| formula | symmetry | case | theory | remark | result |
|---|---|---|---|---|---|
| Sr2MnGeO6 | R-3, No. 148 | - | ML-r2SCAN+U | - | shear modulus 105 GPa |
| LaCu3O4 | Pm-3n, No. 223 | - | ML-r2SCAN | - | predicted band gap 0.0 eV |
| Ti2Ru5AlB2 | P4/mbm, No. 127 | - | ML-r2SCAN | - | K0 262 GPa |
| non-crystalline 60BaO·36TiO2·4SiO2 | - | - | ML-r2SCAN | a learned potential made the glass | DC dielectric constant 15 |
| Ca4Ag4Sn2WO13 | P21/c, No. 14 | temperature: 300 | ML-r2SCAN | - | mean κ_lat at 300 K with no phonon–isotope scattering (r2SCAN phonon BTE) 2.0 W/(m K) |
| Re6C2N | Cmcm, No. 63 | - | ML-r2SCAN | - | formation enthalpy -0.1 eV per atom |
| Zn3Ga4 | R-3 | (12-32) surface | ML-r2SCAN | - | work function Φ 4.2 eV |
| La3B7O13I | F-43c, No. 219 | - | ML-r2SCAN+U | - | shear modulus 79 GPa |
| Pmc21 ScAlN2 (100) [wurtzite (11-20)]/P-4m2 HgCdTe2 (112) [zincblende (110)] interface | - | - | ML-r2SCAN+rVV10 with HSE06 band edges | - | valence band discontinuity ΔEv (positive if higher in the film) -0.9 eV |
| Sn3Te2MoO10 | P1, No. 1 | - | ML-r2SCAN+rVV10 | - | effective mass of holes 2.8 m_0 |
| Rb3BaBi(As2O7)2 | P21 | - | ML-r2SCAN | - | K0 35 GPa |
| Pmmn Cu3Al(001) on P63/mmc Li3P(10-10) | - | - | ML-r2SCAN+rVV10 with HSE06 band edges | this method failed a lab check | n-type Schottky barrier height 0.1 eV |